Surrogate-model predictions

Q: What does ML-estimated r2SCAN+rVV10 give for AlInN2(110) [wurtzite (10-10)] covered by Ni2In3(10-10) (remark: this method failed a lab check: work of separation)?
A: The interface separation energy is 1.94 J/m².